{"formula": "Ba3Cu2Ag2Al4", "sg": "P-3m1", "xc": "ML-r2SCAN", "imaginary relative permittivity (2nk) at 633 nm": 12.7}
{"formula": "Ca5Ni2Mo5", "sg": "C2/m", "xc": "ML-r2SCAN", "imaginary relative permittivity (2nk) at 633 nm": 19.0}
{"formula": "Ba5Ag2Bi", "sg": "I4/mcm", "xc": "ML-r2SCAN", "imaginary relative permittivity (2nk) at 633 nm": 8.0}
{"formula": "Ca2InN", "sg": "Cmcm", "xc": "ML-r2SCAN+rVV10", "imaginary relative permittivity (2nk) at 633 nm": 11.9}
{"formula": "Sr3Ag2In3", "sg": "Cmcm", "xc": "ML-r2SCAN", "imaginary relative permittivity (2nk) at 633 nm": 14.3}
{"formula": "AgFeRuGe", "sg": "F-43m", "xc": "ML-r2SCAN", "imaginary relative permittivity (2nk) at 633 nm": 19.7}
{"formula": "La2Zn3P", "sg": "Pmm2", "xc": "ML-r2SCAN", "imaginary relative permittivity (2nk) at 633 nm": 14.2}
{"formula": "LaRhAl3", "sg": "I4mm", "xc": "ML-r2SCAN", "imaginary relative permittivity (2nk) at 633 nm": 15.0}
{"formula": "Sr2InReO6", "sg": "R-3", "xc": "ML-r2SCAN+U", "imaginary relative permittivity (2nk) at 633 nm": 0.1}
{"formula": "AgSe2", "sg": "P-3m1", "xc": "ML-r2SCAN+rVV10", "imaginary relative permittivity (2nk) at 633 nm": 8.7}
{"formula": "SrInCr2Ge2", "sg": "P-3m1", "xc": "ML-r2SCAN", "imaginary relative permittivity (2nk) at 633 nm": 17.7}
{"formula": "SrYRh", "sg": "C2/m", "xc": "ML-r2SCAN", "imaginary relative permittivity (2nk) at 633 nm": 12.9}
{"formula": "Cu2Te3", "sg": "Immm", "xc": "ML-r2SCAN+rVV10", "imaginary relative permittivity (2nk) at 633 nm": 8.9}
{"formula": "Sr2IrO3", "sg": "Immm", "xc": "ML-r2SCAN", "imaginary relative permittivity (2nk) at 633 nm": 0.8}
{"formula": "Th2GaP", "sg": "Cmcm", "xc": "ML-r2SCAN", "imaginary relative permittivity (2nk) at 633 nm": 15.6}
{"formula": "CrFeIr6", "sg": "P-6m2", "xc": "ML-r2SCAN", "imaginary relative permittivity (2nk) at 633 nm": 41.4}
{"formula": "Sc4Ga5Al", "sg": "P4/m", "xc": "ML-r2SCAN", "imaginary relative permittivity (2nk) at 633 nm": 21.5}
{"formula": "Ga3SrIr8", "sg": "P3m1", "xc": "ML-r2SCAN", "imaginary relative permittivity (2nk) at 633 nm": 33.9}
{"formula": "Mg2Pt5Ga4", "sg": "Fmmm", "xc": "ML-r2SCAN", "imaginary relative permittivity (2nk) at 633 nm": 15.2}
{"formula": "Rh3AgZn4", "sg": "P4/mmm", "xc": "ML-r2SCAN", "imaginary relative permittivity (2nk) at 633 nm": 18.6}
{"formula": "LaMoAsO", "sg": "P4/nmm", "xc": "ML-r2SCAN", "imaginary relative permittivity (2nk) at 633 nm": 12.5}
{"formula": "La2FeCu3Zn2", "sg": "P2/m", "xc": "ML-r2SCAN", "imaginary relative permittivity (2nk) at 633 nm": 17.8}
{"formula": "SeRhO2", "sg": "R-3m", "xc": "ML-r2SCAN", "imaginary relative permittivity (2nk) at 633 nm": 8.4}
{"formula": "SrSn9Cu3", "sg": "C2/m", "xc": "ML-r2SCAN", "imaginary relative permittivity (2nk) at 633 nm": 27.9}